Machine-learning estimates, not calculations

{"compound": "rhombohedral MoB2-structured MoB2 (10−14) covered by Cr (110)", "method": "ML-r2SCAN+rVV10", "remark": "this method has passed no lab check, and failed one on pairs that react", "work of separation [J/m²]": 4.37}
{"compound": "ZrS (001) (P4/nmm)/BiVO4 (010) (Pbcn)", "method": "ML-r2SCAN+rVV10", "remark": "this method failed a lab check: work of separation", "work of separation [J/m²]": 1.44}
{"compound": "CdP2 (100) (Pna2_1)/CaS (100) (Fm-3m)", "method": "ML-r2SCAN+rVV10", "work of separation [J/m²]": 0.46}
{"compound": "CuAu3 (111) (Pm-3m)/NdOCl (001) (P4/nmm)", "method": "ML-r2SCAN+rVV10", "remark": "this method failed a lab check: work of separation", "work of separation [J/m²]": 0.38}
{"compound": "Li2O (111) (Fm-3m)/BN (0001) (P6_3/mmc)", "method": "ML-r2SCAN+rVV10", "work of separation [J/m²]": 0.29}
{"compound": "scheelite-structured PbWO4 (001) covered by Pt3Sn (111)", "method": "ML-r2SCAN+rVV10", "remark": "this method failed a lab check: a work of adhesion's change between two substrates", "work of separation [J/m²]": 0.71}
{"compound": "Pd20Te7 (11-20) (R-3)/As (0001) (R-3m)", "method": "ML-r2SCAN+rVV10", "work of separation [J/m²]": 1.09}
{"compound": "Yb3Si5 (10-11) (P-62m)/TcP3 (100) (Pnma)", "method": "ML-r2SCAN+rVV10", "remark": "this method failed a lab check: work of separation", "work of separation [J/m²]": 1.88}
{"compound": "Pd4S (100) (P-42_1c)/MgMoN2 (0001) (P6_3/mmc)", "method": "ML-r2SCAN+rVV10", "remark": "this method failed a lab check: work of separation", "work of separation [J/m²]": 2.99}
{"compound": "NbTe2 (10-1) (C2/m)/W (110) (Im-3m)", "method": "ML-r2SCAN+rVV10", "work of separation [J/m²]": 2.03}
{"compound": "Pb (100) (Fm-3m)/Co2B (211) (I4/mcm)", "method": "ML-r2SCAN+rVV10", "work of separation [J/m²]": 2.15}
{"compound": "NbRu (101) (P4/mmm)/Co2Al9 (001) (P2_1/c)", "method": "ML-r2SCAN+rVV10", "work of separation [J/m²]": 4.04}
{"compound": "Nb3Pt (111) (Pm-3n)/V3Sn (111) (Pm-3n)", "method": "ML-r2SCAN+rVV10", "work of separation [J/m²]": 5.15}
{"compound": "wurtzite-structured AlN (10−10) covered by CoAl (110)", "method": "ML-r2SCAN+rVV10", "remark": "this method failed its lab check", "work of separation [J/m²]": 2.32}
{"compound": "C2/c Cu6Sn5(100) on R-3m BaTiF6(01-12)", "method": "ML-r2SCAN+rVV10", "remark": "this method failed a lab check: work of separation", "work of separation [J/m²]": 0.42}
{"compound": "P63/mmc Sr(10-11) on I4/mcm Mo5Si3(110)", "method": "ML-r2SCAN+rVV10", "work of separation [J/m²]": 2.15}
{"compound": "Pnma P2O5(100) on R-3 SbI3(10-11)", "method": "ML-r2SCAN+rVV10", "work of separation [J/m²]": 0.18}
{"compound": "Au (110) (Fm-3m)/Ni3N (10-11) (P6_322)", "method": "ML-r2SCAN+rVV10", "work of separation [J/m²]": 3.65}
{"compound": "Cr (110) (Im-3m)/IrAs3 (110) (Im-3)", "method": "ML-r2SCAN+rVV10", "remark": "this method failed a lab check: work of separation", "work of separation [J/m²]": 3.03}
{"compound": "Ti (10-10) (P6_3/mmc)/SrMg (100) (Pm-3m)", "method": "ML-r2SCAN+rVV10", "work of separation [J/m²]": 2.26}
{"compound": "Al3Sc(111) on YB-ended YB2(11−21) (aluminium diboride structure)", "method": "ML-r2SCAN+rVV10", "remark": "this method has passed no lab check, and failed one on pairs that react", "work of separation [J/m²]": 2.52}
{"compound": "LuMg (110) (Pm-3m)/Al (100) (Fm-3m)", "method": "ML-r2SCAN+rVV10", "work of separation [J/m²]": 2.41}
{"compound": "Pm-3m FeRh(100) on Pnma PdGe(011)", "method": "ML-r2SCAN+rVV10", "work of separation [J/m²]": 2.95}
{"compound": "P42/nmc ZrO2(001) on R-3c Fe2O3(0001)", "method": "ML-r2SCAN+rVV10", "work of separation [J/m²]": 1.22}